crystal; theory; remark; interfacial work of separation [J/m2]
interface between Hf (0001) and OsO2 (110); ML-r²SCAN+rVV10; this method failed a lab check; 5.7
interface between RuAl (110) and YPO4 (100); ML-r²SCAN+rVV10; this method failed a lab check; 0.8
Au(001) on RuO2(110) (rutile structure); ML-r²SCAN+rVV10; this method failed a lab check; 1.3
interface between Nb (110) and MgCO3 (10−14); ML-r²SCAN+rVV10; this method failed a lab check; 0.8
interface between Ta (110) and LaAlO3 (10−10); ML-r²SCAN+rVV10; this method failed a lab check; 1.8
interface between Ni (001) and Mo2N (101); ML-r²SCAN+rVV10; this method failed a lab check; 4.0
interface between Ti (0001) and HfN (001); ML-r²SCAN+rVV10; this method failed a lab check; 3.5
interface between K (110) and BaSO4 (100); ML-r²SCAN+rVV10; this method failed a lab check; 0.3
CuZn(110) on Pd-ended PdCoO2(0001) (delafossite structure); ML-r²SCAN+rVV10; this method failed a lab check; 4.4
interface between Sb (0001) and LaAlO3 (10−10); ML-r²SCAN+rVV10; this method failed a lab check; 0.3
interface between Pt3Sn (111) and WO3 (−101); ML-r²SCAN+rVV10; this method failed a lab check; 0.5
interface between CuAu (101) and rutile-structured GeO2 (110); ML-r²SCAN+rVV10; this method failed a lab check; 1.0
Cu(111) on Ta2Si(101) (CuAl2 structure); ML-r²SCAN+rVV10; this method failed a lab check; 3.7
Al(111) on N-ended Ta2N(0001) (ε-Fe2N structure); ML-r²SCAN+rVV10; this method failed a lab check; 2.2
interface between CoAl (110) and ZrN (110); ML-r²SCAN+rVV10; this method failed a lab check; 3.2
interface between Cu (111) and MoC (10−10); ML-r²SCAN+rVV10; this method failed a lab check; 3.7
interface between Ru (0001) and LaScO3 (010); ML-r²SCAN+rVV10; this method failed a lab check; 1.5
interface between Ir (111) and Ti5Si3 (10−10); ML-r²SCAN+rVV10; this method failed a lab check; 5.3
Cu3Au(111) on YB2(10−11) (aluminium diboride structure); ML-r²SCAN+rVV10; this method failed a lab check; 2.7
V(110) on ZrSiO4(101) (zircon structure); ML-r²SCAN+rVV10; this method failed a lab check; 2.1
interface between Pb (111) and ZrC (110); ML-r²SCAN+rVV10; this method failed a lab check; 2.3
interface between Mo (110) and YAlO3 (100); ML-r²SCAN+rVV10; this method failed a lab check; 1.8
Nb(110) on Si-ended La2SiO5(010) (X1 oxyorthosilicate structure); ML-r²SCAN+rVV10; this method failed a lab check; 1.4
interface between Mg (0001) and MoN (0001); ML-r²SCAN+rVV10; this method failed a lab check; 3.0
interface between Ta (110) and N-ended tungsten carbide-structured TaN (10−12); ML-r²SCAN+rVV10; this method failed a lab check; 4.3
interface between Be (0001) and Sn-ended CaSnO3 (010); ML-r²SCAN+rVV10; this method failed a lab check; 2.2
interface between Rh (001) and B-ended Ta2B (001); ML-r²SCAN+rVV10; this method failed a lab check; 5.7
interface between Ni (111) and graphite-structured C (0001); ML-r²SCAN+rVV10; this method failed a lab check; 0.5
Sb(0001) on MoB(110) (α-MoB structure); ML-r²SCAN+rVV10; this method failed a lab check; 1.3
interface between Cr (110) and MoN-ended MoN (11−20); ML-r²SCAN+rVV10; this method failed a lab check; 4.1
interface between Pb (001) and quartz-structured SiO2 (0001); ML-r²SCAN+rVV10; this method failed a lab check; 0.2
interface between W (110) and AlN (11−20); ML-r²SCAN+rVV10; this method failed a lab check; 2.7